Rough figures, taken from calculations and perturbed at random

{"compound": "monoclinic HfO2", "space_group": "P21/c", "system": "vacancy on the O sublattice in the first coordination shell of the O monovacancy", "method": "approximate HSE06", "binding energy (positive if they attract) (v_O(-1) + v_O(0) → v_O–v_O(-1)) [eV]": 0.29}